These calculated values have been blurred a little, so none is exact

approximate DFT-HSE06 predicts that the (O_i + S_Ge) complex in germanium-I (remark: at or just beyond a band edge in HSE06) has an E(-/0) - E_VBM of 1.22 eV.
approximate DFT-HSE06 gives the (V_Ga + S_P) complex in zinc-blende gallium monophosphide in #216 an E(2-/-) - E_VBM of 0.48 eV.
approximate DFT-HSE06 predicts that the (In_Zn + Al_Zn) complex in zinc-blende ZnSe in #216 has an E(0/2+) - E_VBM of 2.22 eV.
approximate DFT-HSE06 predicts that the (N_i + Y_Al) complex in 2H-aluminium nitride has an E(0/+) - E_VBM of 1.74 eV.
approximate DFT-HSE06 predicts that a vacancy of N next to interstitial H in wurtzite GaN in P63mc (remark: the atom fills the vacancy) has an E(0/2+) - E_VBM of 2.32 eV.
approximate DFT-HSE06 gives the (O_N + C_Si) complex in β-trisilicon tetranitride in #176 an E(0/+) - E_VBM of 3.02 eV.
approximate DFT-HSE06 gives the point defect Mg_Cu in cuprite red copper oxide an E(0/+) - E_VBM of 1.58 eV.
approximate DFT-HSE06 gives the (La_Al + C_O) complex in sapphire (aluminum(III) oxide) (remark: C_O–La_Al(+4) may not be converged; the host may rearrange around C_O–La_Al(+2); the host may rearrange around C_O–La_Al(+4)) an E(2+/4+) - E_VBM of 1.7 eV.
approximate DFT-HSE06 predicts that the (F_i + C_O) complex in monoclinic hafnium(IV) oxide in #14 (remark: C_O–F_i(+3) can rearrange into a lower defect; C_O–F_i(+1) can rearrange into a lower defect; C_O–F_i can rearrange into a lower defect) has an E(+/3+) - E_VBM of 2.92 eV.
approximate DFT-HSE06 gives the (O_i + Sb_Si) complex in zinc-blende SiGe in #216 (an ordered alloy) an E(-/+) - E_VBM of 1.22 eV.
approximate DFT-HSE06 predicts that the (H_i + S_As) complex in CuAu-I ordered GaInAs2 (an ordered alloy) has an E(0/2+) - E_VBM of 0.11 eV.
approximate DFT-HSE06 predicts that the (O_C + B_C) complex in carbon (C) in #227 has an E(0/+) - E_VBM of 1.21 eV.
approximate DFT-HSE06 predicts that the (Pt_Si + Ga_Si) complex in elemental silicon-I has an E(-/0) - E_VBM of 1.24 eV.
approximate DFT-HSE06 predicts that interstitial F in alpha-quartz SiO2 in P3221 (remark: F_i(+1) can rearrange into a lower defect; F_i can rearrange into a lower defect) has an E(0/+) - E_VBM of 0.84 eV.
approximate DFT-HSE06 gives the (V_O + N_O) complex in rutile tin(IV) oxide (remark: at or just beyond a band edge in HSE06) an E(-/+) - E_VBM of 3.06 eV.
approximate DFT-HSE06 predicts that the (Cl_O + Ca_Zr) complex in monoclinic zirconium(IV) oxide (remark: the host may rearrange around Ca_Zr–Cl_O(+3); Ca_Zr–Cl_O(+3) may not be converged; the host may rearrange around Ca_Zr–Cl_O(+2); a lower state of Ca_Zr–Cl_O(+2) may be missing) has an E(2+/3+) - E_VBM of 0.24 eV.
approximate DFT-HSE06 gives the (Si_B + As_B) complex in cubic boron monoarsenide an E(-/0) - E_VBM of 1.91 eV.
approximate DFT-HSE06 predicts that the (H_i + F_S) complex in 2H-moly disulfide has an E(-/0) - E_VBM of 0.74 eV.
approximate DFT-HSE06 predicts that the (Y_Ti + Mg_Ti) complex in anatase titanium(IV) oxide in #141 (remark: the host may rearrange around Mg_Ti–Y_Ti(0)) has an E(-/0) - E_VBM of 0.97 eV.
approximate DFT-HSE06 predicts that W on In's site next to a vacancy of Ga in InGaZnO4 in P2/m (an ordered alloy) (remark: W_In–v_Ga(0) can rearrange into a lower defect; W_In–v_Ga can rearrange into a lower defect) has an E(-/0) - E_VBM of 2.98 eV.
approximate DFT-HSE06 gives the (V_Ga + Zn_Ga) complex in beta-gallium sesquioxide (remark: Zn_Ga–v_Ga(+2) can rearrange into a lower defect; the host may rearrange around Zn_Ga–v_Ga(+2); Zn_Ga–v_Ga(+1) can rearrange into a lower defect; the host may rearrange around Zn_Ga–v_Ga(+1); Zn_Ga–v_Ga can rearrange into a lower defect) an E(+/2+) - E_VBM of 0.51 eV.
approximate DFT-HSE06 predicts that the (Si_Hf + La_Zr) complex in hafnium zirconate (HfZrO4) in #7 (an ordered alloy) has an E(-/0) - E_VBM of 1.07 eV.